{"formula": "Si₀.₉Be₀.₁S₁.₉/GaN insulator-semiconductor interface", "xc": "ML-r2SCAN with hybrid band edges", "remark": "a learned potential made the glass; this method failed a lab check", "electron tunneling barrier [eV]": 2.4}
{"formula": "Al4 C1 O4", "sg": "#36", "case": "B incorporated on the C sublattice", "xc": "ML-r2SCAN with HSE06 band edges", "remark": "further charges may be stable", "charge-state transition level (−/0) referenced to the VBM [eV]": 2.9}
{"formula": "Au1 Mn3 Pd2 Te12", "sg": "#71", "case": "(310)-oriented surface", "xc": "ML-r²SCAN", "γ_surf [J/m2]": 0.3}
{"formula": "Ag3 As13 Ca6 Tl5 Y3", "sg": "#10", "xc": "ML-r²SCAN", "ΔH_f [eV atom⁻¹]": -0.9}
{"formula": "C2 O1 Sc3", "sg": "#164", "case": "neutral vacancy on the O sublattice, O-rich growth conditions", "xc": "ML-r²SCAN", "energy of formation [eV]": 6.5}
{"formula": "Ti5Si3B", "sg": "P63/mcm", "xc": "ML-r²SCAN", "ρ(300 K) [μΩ·cm]": 51}
{"formula": "a-Co₀.₂Si₀.₆₉H₀.₁₁ (mass density 2.346 g cm⁻³)", "xc": "ML-r²SCAN", "remark": "a learned potential made the glass", "ε(0)": 18}
{"formula": "Cu2 Hg1 Si1 Te4", "sg": "#82", "xc": "ML-r²SCAN", "high-frequency dielectric constant ε_∞ (r2SCAN)": 14}
{"formula": "a-As₀.₃₂P₀.₁₆Te₀.₃₆Se₀.₁₆", "xc": "ML-r2SCAN+rVV10", "remark": "a learned potential made the glass", "formation energy per atom [eV atom⁻¹]": 0.1}
{"formula": "Tutton's salt Cs₂Ni(SO₄)₂·6H₂O", "xc": "ML-HSE", "predicted band-gap energy [eV]": 6.3}
{"formula": "Co1 Hf2 Sc8", "sg": "#12", "xc": "ML-r²SCAN", "ΔH_f [eV atom⁻¹]": 0.0}
{"formula": "NbB₂ contact on Si(100), with segregated Ba", "xc": "ML-r2SCAN with HSE06 band edges", "remark": "this method failed a lab check", "electron injection barrier [eV]": 0.3}